According to ML-r²SCAN with HSE06 band edges, the HfNi₂Ga/InGaP₂(001) interface (remark: this method failed a lab check) has an n-type SBH of 0.70 eV.

According to ML-r²SCAN with HSE06 band edges, ScNi2Ga on AlP(001) (remark: this method failed a lab check) has an n-type SBH of 0.36 eV.

At the ML-r²SCAN with HSE06 band edges level, the LaOs₂/CdZnTe₂(001) interface (remark: this method failed a lab check) shows an n-type SBH of 0.13 eV.

At the ML-r²SCAN with HSE06 band edges level, the Ti₃Rh₅/Ga₂AsSb(110) interface (remark: this method failed a lab check) shows an n-type SBH of 0.11 eV.

According to ML-r²SCAN with HSE06 band edges, TiNi2Ga on AlN(000-1) (remark: this method failed a lab check) has an n-type SBH of 2.24 eV.

According to ML-r²SCAN with HSE06 band edges, the V₂C/InP(110) interface (remark: this method failed a lab check) has an n-type SBH of 0.27 eV.

At the ML-r²SCAN with HSE06 band edges level, the NbGe₂/β-Ga₂O₃(100) interface (remark: this method failed a lab check) shows an n-type SBH of 0.69 eV.

According to ML-r²SCAN with HSE06 band edges, the NiAs₂/AlGaN₂(000-1) interface (remark: this method failed a lab check) has an n-type SBH of 2.28 eV.

According to ML-r²SCAN with HSE06 band edges, the CaSi₂/GaAs(001) interface (remark: this method failed a lab check) has an n-type SBH of 0.38 eV.

At the ML-r²SCAN with HSE06 band edges level, the VNi₂Ga/Ga₂AsSb(001) interface (remark: this method failed a lab check) shows an n-type SBH of 0.03 eV.

At the ML-r²SCAN with HSE06 band edges level, ScH2 on AlGaN2(000-1) (remark: this method failed a lab check) shows an n-type SBH of 1.39 eV.

At the ML-r²SCAN with HSE06 band edges level, ScAl3 on 4H-SiC(000-1) (remark: this method failed a lab check) shows an n-type SBH of 2.15 eV.

According to ML-r²SCAN with HSE06 band edges, the YRh/4H-SiC(0001) interface (remark: this method failed a lab check) has an n-type SBH of 1.33 eV.

At the ML-r²SCAN with HSE06 band edges level, Ni3B on InGaAs2(001) (remark: this method failed a lab check) shows an n-type SBH of 0.03 eV.

According to ML-r²SCAN with HSE06 band edges, the Bi/AlN(10-10) interface (remark: this method failed a lab check) has an n-type SBH of 2.77 eV.

At the ML-r²SCAN with HSE06 band edges level, the MgAg/β-Ga₂O₃(-201) interface (remark: this method failed a lab check) shows an n-type SBH of -0.20 eV.

According to ML-r²SCAN with HSE06 band edges, the Fe₃Si/Si(111) interface, with Y segregation (remark: this method failed a lab check) has an n-type SBH of 0.24 eV.

According to ML-r²SCAN with HSE06 band edges, the Ti₂Pd₃/diamond(001) interface (remark: this method failed a lab check) has an n-type SBH of 3.93 eV.

According to ML-r²SCAN with HSE06 band edges, the Rh₃Se₈/H-terminated diamond(110) interface (remark: this method failed a lab check) has an n-type SBH of 4.90 eV.

At the ML-r²SCAN with HSE06 band edges level, the PdSn₄/AlGaSb₂(110) interface (remark: this method failed a lab check) shows an n-type SBH of 0.52 eV.

At the ML-r²SCAN with HSE06 band edges level, the ScAl₃/Si(110) interface, with Hf segregation (remark: this method failed a lab check) shows an n-type SBH of 0.37 eV.

According to ML-r²SCAN with HSE06 band edges, the NbPt₂/GaAs(001) interface (remark: this method failed a lab check) has an n-type SBH of 0.64 eV.

At the ML-r²SCAN with HSE06 band edges level, the NiGe/6H-SiC(000-1) interface (remark: this method failed a lab check) shows an n-type SBH of 1.21 eV.

According to ML-r²SCAN with HSE06 band edges, the Hf₄CuSi₄/AlGaN₂(000-1) interface (remark: this method failed a lab check) has an n-type SBH of 1.60 eV.